Approximate values: calculated results with some random noise added.

Within the approximate HSE06 approximation, the impurity segregation energy (interface minus bulk In0.5Ga0.5P) for In0.5Ga0.5P on GaAs(001) with H incorporated interstitially at the interface (2D concentration of 1.56×10¹⁴ atoms per cm²) takes the value 0.05 eV.
The approximate r2SCAN number for the impurity segregation energy (interface minus bulk Al0.25Ga0.75N) of Mn_Al or Mn_Ga at the Al0.25Ga0.75N/GaN(0001) interface (2D concentration of 2.85×10¹⁴ atoms per cm²) is about -0.07 eV.
Within approximate HSE06, the impurity segregation energy (interface minus bulk GaAs) for Zn in place of Al or Ga at the interface of AlAs on GaAs(001) (1.56×10¹⁴ per cm²) comes to about -0.03 eV.
For Sb replacing N at the interface between Al0.25Ga0.75N and the GaN(0001) substrate (2D concentration of 2.85×10¹⁴ atoms per cm²), approximate HSE06 gives the impurity segregation energy (interface minus bulk Al0.25Ga0.75N) as about -0.42 eV.
Density functional theory with approximate r2SCAN puts the segregation energy relative to bulk silicon for Sn substituting for Ge or Si at the Ge/Si(110) heterointerface (2D concentration of 1.59×10¹⁴ atoms per cm²) at about 0.03 eV.
Estimated segregation energy relative to bulk silicon for substitutional Sn on Ge or Si sites at the Si0.5Ge0.5/Si(001) interface (2D concentration of 1.69×10¹⁴ atoms per cm²) (remark: the alloy is an ordered stand-in) (approximate r2SCAN): about -0.1 eV.
The approximate HSE06 number for the segregation energy relative to bulk silicon of Cl as an interstitial at the interface of Si0.5Ge0.5 on Si(110) (1.19×10¹⁴ per cm²) (remark: the alloy is an ordered stand-in) is about -0.21 eV.
Applied to Be_Ga or Be_In at the In0.25Ga0.75N/GaN(0001) interface (2D concentration of 0.95×10¹⁴ atoms per cm²), approximate r2SCAN gives the impurity segregation energy (interface minus bulk GaN) as -0.2 eV.
